Approximate values from a learned model for possibly hypothetical materials (not calculations)

Calculations on manganese on the arsenic site (MnAs) in monoclinic GaAl2As3 [Cc] with ML-r2SCAN with HSE06 band edges (remark: further charges may be stable) yield a (0/−1) CTL above the VBM of 0.7 eV.
Calculations on the (100) surface of monoclinic SrSc2F8 [C2/m] with ML-r2SCAN meta-GGA yield an ionisation energy of 9.4 eV.